Rough figures, taken from calculations and perturbed at random

crystal	space group	system	theory	result
α-quartz SiO2	-	complex of Mg at a site normally held by Si and one As atom in place of a host Si atom at nearest-neighbour separation	approximate HSE06	complex binding energy for total charge 0 1.45 eV
monoclinic HfO2	P21/c	extra H atom between lattice sites directly beside substitutional Ti on the Hf site	approximate HSE06	complex binding energy, Ti_Hf(-1) + H_i(+1) → Ti_Hf–H_i(0) 0.45 eV